# A fitted model's guesses

ML-r2SCAN+rVV10 with HSE06 band edges run on SiO2 (100) [P4_12_12] on top of BaMgF4 (010) finished: valence offset (film less substrate) = 1.41 eV
ML-r2SCAN+rVV10 with HSE06 band edges run on Cu2SiS3 (010) on top of AlP (110) finished: valence offset (film less substrate) = 0.66 eV
ML-r2SCAN+rVV10 with HSE06 band edges run on BaSb2O6 (11-20) on top of Sr2In2O5 (100) finished: valence offset (film less substrate) = -2.62 eV
ML-r2SCAN+rVV10 with HSE06 band edges run on F-43m BP(111)B on Imma SiB3(010) finished: valence offset (film less substrate) = 0.54 eV
ML-r2SCAN+rVV10 with HSE06 band edges run on FeF2 (110) on top of AlGaN2 (010) [wurtzite (10-10)] finished: valence offset (film less substrate) = 1.32 eV
ML-r2SCAN+rVV10 with HSE06 band edges run on Pnma SrHfO3(010) on R-3 SbI3(0001), fit 2 finished: valence offset (film less substrate) = -0.23 eV
ML-r2SCAN+rVV10 with HSE06 band edges run on cubic CdS (110) on top of cubic C (110) finished: valence offset (film less substrate) = -0.51 eV
ML-r2SCAN+rVV10 with HSE06 band edges run on Nd2O3 (01-11) on top of PbTi3O7 (001) (remark: 4f levels left out) finished: valence offset (film less substrate) = -0.42 eV
ML-r2SCAN+rVV10 with HSE06 band edges run on HfSe2 (0001) on top of Sr3SiO (010) finished: valence offset (film less substrate) = -0.82 eV
ML-r2SCAN+rVV10 with HSE06 band edges run on I-42m Zr3GeO8(101) on I-42d CuGaS2(110) finished: valence offset (film less substrate) = -2.81 eV
ML-r2SCAN+rVV10 with HSE06 band edges run on Sr2Si (100) on top of NdCuS2 (001) (remark: 4f levels left out) finished: valence offset (film less substrate) = 1.25 eV
ML-r2SCAN+rVV10 with HSE06 band edges run on AlAs (110) on top of Sb2Se3 (100) finished: valence offset (film less substrate) = 0.36 eV
ML-r2SCAN+rVV10 with HSE06 band edges run on Ba4Sb2O (001) on top of ScAlN2 (010) [wurtzite (10-10)], fit 2 finished: valence offset (film less substrate) = 1.56 eV
ML-r2SCAN+rVV10 with HSE06 band edges run on Ba2ZnAs2 (110) on top of TiO2 (100) [P4_2/mnm] finished: valence offset (film less substrate) = 3.03 eV
ML-r2SCAN+rVV10 with HSE06 band edges run on KBr (100) on top of YAlO3 (100), fit 2 finished: valence offset (film less substrate) = 0.38 eV
ML-r2SCAN+rVV10 with HSE06 band edges run on WO3 (001) on top of AuI (001) finished: valence offset (film less substrate) = -2.05 eV
ML-r2SCAN+rVV10 with HSE06 band edges run on PtAs2 (100) on top of Bi2Al4O9 (100) finished: valence offset (film less substrate) = 1.31 eV
ML-r2SCAN+rVV10 with HSE06 band edges run on LaTaO4 (001) on top of hexagonal MoS2 (0001) finished: valence offset (film less substrate) = -1.20 eV
ML-r2SCAN+rVV10 with HSE06 band edges run on ZnPdF6 (0001) on top of Sb2Te3 (0001) finished: valence offset (film less substrate) = -3.43 eV
ML-r2SCAN+rVV10 with HSE06 band edges run on Hf2N2S (01-11) on top of RbSmS2 (0001) (remark: 4f levels left out) finished: valence offset (film less substrate) = -1.64 eV
ML-r2SCAN+rVV10 with HSE06 band edges run on Gd3NbO7 (100) on top of SrZn2As2 (10-11) (remark: 4f levels left out) finished: valence offset (film less substrate) = -3.64 eV
ML-r2SCAN+rVV10 with HSE06 band edges run on Fm-3m CaTe(100) on Pnma Ca2Sn(001) finished: valence offset (film less substrate) = -1.95 eV
ML-r2SCAN+rVV10 with HSE06 band edges run on NaCl (100) on top of Sr3P2O8 (0001) finished: valence offset (film less substrate) = -0.78 eV
ML-r2SCAN+rVV10 with HSE06 band edges run on CsCuO (100) on top of WSe2 (0001) finished: valence offset (film less substrate) = 0.68 eV